Task: estimate the ML-r2SCAN result for Rb2HgNp3O12 (Pnma).
Answer: estimated band gap Eg 0.90 eV

Q: What does ML-r2SCAN+rVV10 give for Os(0001) on TiSi-ended Ti5Si3(10−11) (Mn5Si3 structure) (remark: this method failed a lab check)?
A: The interfacial cleavage energy is 4.60 J m⁻².

Task: estimate the ML-r2SCAN+rVV10 result for a dilute Y solute in Ge (C2/m).
Answer: ΔH_sol (elemental solute reference) -0.02 eV

Task: estimate the ML-RPBE result for the (112) facet of Rh2CuSn5 (P4/mmm).
Answer: RPBE adsorption energy of H 0.10 eV